Surrogate-model predictions

Compound, Symmetry, System, Method, Remark, Result
3C-SiC, -, "extra, interstitial C atom beside F substituting for Si", estimated HSE06, shallow levels aren't counted, 0/-1 thermodynamic level (from VBM) 1.89 eV
monoclinic HfO2, -, interstitial F atom adjacent to the Nb-on-Hf substitution, ML-HSE06, shallow levels aren't counted, transition level above valence band (+1/0) 0.9 eV
Al2O3, R-3c, "P_i in charge state +1, corundum", ML-estimated r2SCAN, -, rate-limiting migration barrier 1.98 eV
baddeleyite (ZrO2), -, Fe_i defect in the first coordination shell of the Hf_Zr substitutional defect, ML-HSE06, -, charge-conserving binding energy for Hf_Zr(0) + Fe_i(+3) → Hf_Zr–Fe_i(+3) 0.02 eV
wurtzite GaN, -, hafnium in place of one gallium atom paired with oxygen in place of one nitrogen atom, estimated HSE06, -, binding energy (positive if they attract) (between neutral defects) -0.25 eV
β-Ga2O3, -, interstitial C and one Mn atom in an interstitial position side by side, ML-predicted HSE06, -, binding energy (attraction positive) for C_i(+1) + Mn_i(+1) → C_i–Mn_i(+2) 0.21 eV
wurtzite AlN, P63mc, C at a site normally held by N with substitutional In on the Al site as its nearest neighbour, ML-HSE06, shallow levels aren't counted, transition level above valence band (+3/+1) 0.48 eV